## Cd5S4Se (Cm)
ML-HSE results
optical permittivity ε_opt: 5.32

## amorphous aluminum silicon yttrium oxide (Si/(Al+Si+Y) = 0.22, Y/(Al+Si+Y) = 0.2)
an ML model of a learned potential results
density ρ: 3.28 g/cm^3